Surrogate-model predictions

YB₆(111) deposited on Cu₃Al(001) / ML-r2SCAN+rVV10 / work of separation: 2.06 J/m²
ScPd₃(100) deposited on CuGaSe₂(110) / ML-r2SCAN+rVV10 (remark: this method failed a lab check: work of separation) / work of separation: 1.91 J/m²
Cs₂HgO₂(001) deposited on BeS(110) / ML-r2SCAN+rVV10 / work of separation: 0.28 J/m²
Cu₂WS₄(001) deposited on AgCl(100) / ML-r2SCAN+rVV10 / work of separation: 0.54 J/m²
Cmcm Hf3AlN(010) on I4/mcm Hf2Ge(101) / ML-r2SCAN+rVV10 / work of separation: 3.88 J/m²
Fm-3m YB12(100) on P21/c Pd7Se2(10-1) / ML-r2SCAN+rVV10 / work of separation: 2.85 J/m²
C2/c Pd5B2(201) on Pnma TcP3(100) / ML-r2SCAN+rVV10 (remark: this method failed a lab check: work of separation) / work of separation: 2.39 J/m²
LaRh(010) deposited on CsPbCl₃(100) / ML-r2SCAN+rVV10 (remark: this method failed a lab check: work of separation) / work of separation: 1.11 J/m²